Values estimated by a neural network:

With ML-r²SCAN+rVV10, we obtain for a pentatungsten trisilicide (101)/trigonal silica(10-10) junction (remark: this method failed a lab check) a work of separation of 2.99 J/m².
With ML-r²SCAN+rVV10, we obtain for a scandium monosulfide (100)/indium fluoride (01-12) junction (remark: this method failed a lab check) a work of separation of 1.94 J/m².
With ML-r²SCAN+rVV10, we obtain for Cccm SrGa2Te4(110) on P42/nmc Zn3P2(001) (remark: this method failed a lab check) a work of separation of 0.59 J/m².
Calculations on a niobium-tin(111)/Bi2Te2Se(0001) junction with ML-r²SCAN+rVV10 (remark: this method failed a lab check) yield a work of separation of 2.14 J/m².
Calculations on a cuprous oxide (110)/LaRu2(110) junction with ML-r²SCAN+rVV10 (remark: this method failed a lab check) yield a work of separation of 3.50 J/m².
Calculations on a lithium orthoniobate (100)/bismuth oxide (10-1) junction with ML-r²SCAN+rVV10 (remark: this method failed a lab check) yield a work of separation of 0.58 J/m².
With ML-r²SCAN+rVV10, we obtain for a Hf3Te2(001)/calcium orthovanadate (201) junction (remark: this method failed a lab check) a work of separation of 0.36 J/m².
Calculations on a calcium fluoride (111)/tetragonal germanium dioxide (100) junction, coincidence cell 2 with ML-r²SCAN+rVV10 (remark: this method failed a lab check) yield a work of separation of 0.78 J/m².
With ML-r²SCAN+rVV10, we obtain for Fm-3m YN(100) on R-3c NdAlO3(01-12) (remark: this method failed a lab check) a work of separation of 1.24 J/m².
Calculations on a cubic cesium lead bromide (100)/YCuS2(100) junction, coincidence cell 2 with ML-r²SCAN+rVV10 (remark: this method failed a lab check) yield a work of separation of 0.52 J/m².
With ML-r²SCAN+rVV10, we obtain for Pmmn Cu3Sn(100) on Fm-3m Li2O(111) (remark: this method failed a lab check) a work of separation of 0.48 J/m².
With ML-r²SCAN+rVV10, we obtain for a TiIr3(110)/gold(III) oxide (010) junction (remark: this method failed a lab check) a work of separation of 4.92 J/m².
With ML-r²SCAN+rVV10, we obtain for a manganese antimonide (10-11)/trigonal lanthanum oxide (01-11) junction (remark: this method failed a lab check) a work of separation of 1.14 J/m².
Calculations on a nickel germanide (101)/antimony trisulfide (100) junction with ML-r²SCAN+rVV10 (remark: this method failed a lab check) yield a work of separation of 1.03 J/m².
With ML-r²SCAN+rVV10, we obtain for Immm CsS(011) on P21/c As2Se3(010) (remark: this method failed a lab check) a work of separation of 0.25 J/m².
Calculations on a silver(111)/niobium monoboride (111) junction with ML-r²SCAN+rVV10 (remark: this method failed a lab check) yield a work of separation of 2.57 J/m².
With ML-r²SCAN+rVV10, we obtain for a lutetium oxide (110)/monoclinic hafnium oxide (111) junction, coincidence cell 2 (remark: this method failed a lab check) a work of separation of 2.24 J/m².
With ML-r²SCAN+rVV10, we obtain for a sodium fluoride (100)/Rb2HgO2(101) junction (remark: this method failed a lab check) a work of separation of 0.25 J/m².
Calculations on a hexagonal lanthanum(0001)/barium telluride (100) junction with ML-r²SCAN+rVV10 (remark: this method failed a lab check) yield a work of separation of 0.80 J/m².
With ML-r²SCAN+rVV10, we obtain for Pm-3m SrTl(110) on I41/amd Sn(100) (remark: this method failed a lab check) a work of separation of 1.32 J/m².
With ML-r²SCAN+rVV10, we obtain for an Yb3Si5(10-11)/lanthanum oxyselenide (01-11) junction (remark: this method failed a lab check) a work of separation of 1.02 J/m².
With ML-r²SCAN+rVV10, we obtain for Fm-3m KCl(100) on I41/amd MoB(001) (remark: this method failed a lab check) a work of separation of 0.47 J/m².
With ML-r²SCAN+rVV10, we obtain for a magnesium(0001)/ditantalum silicide (112) junction, coincidence cell 2 (remark: this method failed a lab check) a work of separation of 2.36 J/m².
With ML-r²SCAN+rVV10, we obtain for an aluminum(100)/cubic carbon(111) junction (remark: this method failed a lab check) a work of separation of 5.50 J/m².
With ML-r²SCAN+rVV10, we obtain for a monoclinic alumina(100)/lanthanum nitride (100) junction (remark: this method failed a lab check) a work of separation of 0.91 J/m².
With ML-r²SCAN+rVV10, we obtain for Fm-3m Pt(100) on Fm-3m Rb2Se(111) (remark: this method failed a lab check) a work of separation of 1.03 J/m².
With ML-r²SCAN+rVV10, we obtain for an Ag3Sn(001)/PtSn2(111) junction (remark: this method failed a lab check) a work of separation of 1.23 J/m².
Calculations on Fm-3m BaF2(110) on Pm-3m ThRh3(100) with ML-r²SCAN+rVV10 (remark: this method failed a lab check) yield a work of separation of 1.05 J/m².
With ML-r²SCAN+rVV10, we obtain for a trigonal lanthanum oxide (0001)/germanium(111) junction, coincidence cell 3 (remark: this method failed a lab check) a work of separation of 0.99 J/m².
Calculations on a palladium(111)/CaPdF6(01-12) junction with ML-r²SCAN+rVV10 (remark: this method failed a lab check) yield a work of separation of 0.98 J/m².
Calculations on a lead tetrafluoride (001)/HfW2(111) junction with ML-r²SCAN+rVV10 (remark: this method failed a lab check) yield a work of separation of 5.75 J/m².
Calculations on a scandium monoselenide (100)/aluminum carbide (0001) junction with ML-r²SCAN+rVV10 (remark: this method failed a lab check) yield a work of separation of 0.62 J/m².